Au₅Sn in contact with InP (001) was studied in ML-r2SCAN with HSE06 band edges (remark: this method failed a lab check), where its n-type Schottky barrier equals 0.46 eV.
Co₃MnO₈ (No. 186) was studied in ML-HSE06 hybrid DFT, where its high-frequency dielectric constant ε_∞ equals 8.1.
amorphous Y0.8Si0.2O1.6 on 4H-SiC was studied in ML-r2SCAN with hybrid band edges (remark: a learned potential made the glass; this method failed a lab check), where its band offset CBM(Y₀.₈Si₀.₂O₁.₆) − CBM(4H-SiC) equals 0.71 eV.
Nb₃Ir in contact with InAlP₂ (001) was studied in ML-r2SCAN meta-GGA, where its interfacial energy per unit area (γ_int) equals 0.45 J m-2.
NdCrGeO5 (Pbam) was studied in ML-r2SCAN meta-GGA, where its average electron effective mass equals 1.16 m_0.
Within ML-r2SCAN+rVV10 with HSE06 band edges, a film of CdSe (11-20) [P6₃mc] on PrCuS₂ (001) [P2₁/c] (remark: 4f levels left out) is found to have a band offset VBM(CdSe) − VBM(PrCuS₂) of -0.41 eV.
Within ML-r2SCAN+rVV10, non-crystalline Al₂O₃-TiO₂-SrO-HfO₂ (molar ratio 37.9:29:19.3:13.8) (remark: a learned potential made the glass) is found to have a Young's modulus of elasticity of 118 GPa.
The (101) surface of DyNiRh (Pnma) was studied in an ML model of the study of adsorption in HSE06 (starting from r2SCAN's structures), where its CO adsorption energy (HSE06) equals -2.58 eV.